Estimates for ideal, clean interfaces

Fd-3m Ge(111) on R-3m RbYS2(11-20) by surrogate r2SCAN+rVV10 => ideal work of separation (W_sep) 0.99 J/m2
MoB(001)/V5Si3(100) stack by surrogate r2SCAN+rVV10 => ideal work of separation (W_sep) 4.57 J/m2